{"formula": "lithium dysprosium tetraphosphate", "sg": "C2/c", "case": "(1 0 1) surface plane, from the bulk band edges", "xc": "ML-DFT-r2SCAN", "remark": "4f levels left out", "VBM depth below vacuum [eV]": 8.94}
{"formula": "GaBiO4", "sg": "C2/c", "case": "(0 1 0) surface plane, from the bulk band edges", "xc": "ML-DFT-HSE06", "VBM depth below vacuum [eV]": 9.22}
{"formula": "SrCa2Al2O6", "sg": "Pnnm", "case": "(1 1 0) surface plane, from the bulk band edges", "xc": "ML-DFT-HSE06", "VBM depth below vacuum [eV]": 5.17}
{"formula": "Mg2AsN3", "sg": "Cmc21", "case": "(1 0 0) surface plane, from the bulk band edges", "xc": "ML-DFT-HSE06", "VBM depth below vacuum [eV]": 5.07}
{"formula": "pyrochlore Er2Pt2O7", "case": "(1 0 0) surface plane, from the bulk band edges", "xc": "ML-DFT-HSE06", "remark": "4f levels left out", "VBM depth below vacuum [eV]": 5.22}
{"formula": "magnesium silicon arsenide", "sg": "I-42d", "case": "(1 1 0) surface plane, from the bulk band edges", "xc": "ML-DFT-r2SCAN", "VBM depth below vacuum [eV]": 5.28}
{"formula": "ScAl3O6", "sg": "C2/m", "case": "(0 0 1) surface plane, from the bulk band edges", "xc": "ML-r²SCAN+U", "VBM depth below vacuum [eV]": 7.23}
{"formula": "Cs9K4MnAs5S20", "sg": "P212121", "case": "(011) surface, from the bulk band edges", "xc": "ML-r²SCAN+rVV10", "VBM depth below vacuum [eV]": 4.22}
{"formula": "Ra3SnSb3", "sg": "P21/c", "case": "(1 0 0) surface plane, from the bulk band edges", "xc": "ML-DFT-HSE06", "VBM depth below vacuum [eV]": 3.32}
{"formula": "BaP2", "sg": "Cc", "case": "(0 1 0) surface plane, from the bulk band edges", "xc": "ML-DFT-HSE06", "VBM depth below vacuum [eV]": 3.19}
{"formula": "Ba2ZrTe2S2", "sg": "I4/mmm", "case": "(210) surface, from the bulk band edges", "xc": "ML-r²SCAN+rVV10", "VBM depth below vacuum [eV]": 4.78}
{"formula": "Li5SbO5", "sg": "C2/m", "case": "(0 1 0) surface plane, from the bulk band edges", "xc": "ML-DFT-r2SCAN", "VBM depth below vacuum [eV]": 5.93}
{"formula": "AgBiO2", "sg": "P21/m", "case": "(1 0 2) surface plane, from the bulk band edges", "xc": "ML-DFT-HSE06", "VBM depth below vacuum [eV]": 5.48}
{"formula": "NbSeO4", "sg": "C2/m", "case": "(1 1 0) surface plane, from the bulk band edges", "xc": "ML-DFT-HSE06", "VBM depth below vacuum [eV]": 6.55}
{"formula": "SrV3I7", "sg": "Pnma", "case": "(2 1 0) surface plane, from the bulk band edges", "xc": "ML-DFT-HSE06", "VBM depth below vacuum [eV]": 5.91}
{"formula": "Mg3NiNb2O9", "sg": "P-3m1", "case": "(10-13) surface plane, from the bulk band edges", "xc": "ML-r²SCAN+U", "VBM depth below vacuum [eV]": 6.88}